Approximate values from a learned model for known or invented materials (not first-principles results).

ML-r2SCAN+rVV10 predicts that a film of Nb3Te4 (10-10) (P63/m) on yttrium orthoferrite (001) (Pnma) (remark: this method failed a lab check) has a separation work of 1.5 J m-2. ML-r2SCAN meta-GGA gives Sc2W3N6(11-20) in P63/mcm (from the bulk band edges) a valence band maximum below the vacuum level of 3.8 eV. ML-HSE06 hybrid DFT predicts that the (10-1) surface of K2PaF7 in C2/c (from the bulk band edges) has a valence band maximum below the vacuum level of 9.5 eV. ML-HSE06 hybrid DFT predicts that Na4Li2SnIr2F18 in P-1 has an ion-clamped dielectric constant of 2.2. ML-r2SCAN+rVV10 predicts that P4/mmm NbRu(101) on F-43m ScNiSb(110) (remark: this method failed a lab check) has a separation work of 3.2 J m-2. ML-r2SCAN meta-GGA predicts that BaMgAg in I4/mmm has a B_0 of 24 GPa. ML-r2SCAN meta-GGA predicts that CsAg2VO4 in P21/c has a shear modulus of 11 GPa. ML-r2SCAN+U predicts that the Ru–Mn antisite pair in CaMnRuO6 in P312 (charge: 0) has a swap energy ΔE_swap for two nearby atoms of 0.1 eV. ML-r2SCAN+rVV10 with HSE06 band edges predicts that Fddd TiSi2(010) on P63/mmc Na3P(10-10), fit 3 (remark: this method failed a lab check) has an electron Schottky barrier of 0.0 eV. ML-r2SCAN+rVV10 gives P-6m2 WC(10-10) on I23 Bi12SiO20(110), fit 2 (remark: this method failed a lab check) a separation work of 0.6 J m-2. ML-r2SCAN with HSE06 band edges gives LaPd5 on ZnO(0001) (remark: this method failed a lab check) an electron Schottky barrier of -0.6 eV. ML-r2SCAN with HSE06's shift gives glassy Sc2O3-TeO2 (molar ratio 37.9:62.1) (remark: a learned potential made the glass; this method failed a lab check) a predicted Tauc gap of 3.9 eV. ML-r2SCAN with HSE06 band edges predicts that an yttrium dicarbide contact to germanium (111) (remark: this method failed a lab check) has an electron Schottky barrier of 0.4 eV. ML-DFT-LDA predicts that Ba2Sr2MgRh4 in Immm has an E_form of -0.2 eV atom⁻¹. ML-r2SCAN+U on a learned potential's paths predicts that oxygen vacancy diffusion in Ca2TiO4 in I41/acd (ion charge: -2, path: the easiest) has a migration energy barrier of 0.5 eV. ML-r2SCAN+rVV10 predicts that Ag4I3F in P-31m has an average electron effective mass of 0.25 m₀. ML-r2SCAN+rVV10 predicts that amorphous In70W18Hf12 oxide (remark: a learned potential made the glass) has a formation energy relative to the pure elements of -2.2 eV atom⁻¹. ML-r2SCAN meta-GGA gives Sc4CoRh2Zn in R-3m an E_form of -0.7 eV atom⁻¹. ML-r2SCAN meta-GGA gives Li2TbSc2Zn3Ni in R-3m a B_0 of 64 GPa. ML-r2SCAN meta-GGA predicts that Y4ScPd5 in I4 has a predicted E_gap of 0.0 eV. ML-HSE06 + SOC gives the In0.5Al0.0625Ga0.4375As/InxAl1−xAs (x = 0.75) heterojunction, coherently strained to (110)-oriented InAs0.125P0.875 (remark: this method failed a lab check) a barrier height for holes going from In0.5Al0.0625Ga0.4375As to In0.75Al0.25As of 0.0 eV. ML-r2SCAN+rVV10 predicts that monolayer MoS2 on Ti3C2Cl2 has an unrelaxed work of separation W_sep of 0.3 J m-2. ML-r2SCAN with HSE06's shift predicts that amorphous Zn56Zr28W16 oxide (remark: a learned potential made the glass; this method failed a lab check) has a predicted Tauc gap of 4.1 eV. ML-r2SCAN+U on a learned potential's paths predicts that tellurium vacancy diffusion in Ba3V2Te7 in I4/mmm (ion charge: -2, path: the easiest) has a migration energy barrier of 0.6 eV. ML-HSE06 hybrid DFT predicts that CsRb3Au2P2 in Pm has a predicted E_gap of 1.5 eV. ML-r2SCAN meta-GGA gives Sc2HfO5 in Cmcm (at 300 K) a lattice contribution to thermal conductivity in the isotopically pure limit of 12 W/mK. ML-r2SCAN meta-GGA gives CuZnFe2S4 in I-42m a shear modulus of 26 GPa. ML-HSE06 hybrid DFT predicts that bismuth arsenate (BiAsO4) in I41/a (remark: without LO-TO splitting) has a highest-frequency Γ mode without LO–TO splitting of 817 1/cm. ML-r2SCAN meta-GGA predicts that Ca4Fe3Co5O16 in R32 has a r2SCAN high-frequency relative permittivity of 5.7. ML-r2SCAN meta-GGA gives CoRu on top of a-HfO2, with 4.5 interfacial O atoms per nm² (remark: a learned potential made the glass) an unrelaxed work of separation of 2.3 J m-2. ML-r2SCAN, quasi-harmonic to first order predicts that Y3PbN in Pm-3m has an average linear CTE at 300 K (r2SCAN) of 11 ppm/K. ML-r2SCAN+rVV10 predicts that BaSrPtBe in P-42m has a ħω_p of 2.8 eV.